Task: estimate the ML-PBEsol result for NaMg2Ni5H12 [Cm, monoclinic].
Answer: intrinsic resistivity at 300 K 11.6 μΩ·cm

Task: estimate the ML-r2SCAN result for Zr2Si4Sn3Os [R-3m, rhombohedral].
Answer: intrinsic resistivity at 300 K 29.4 μΩ·cm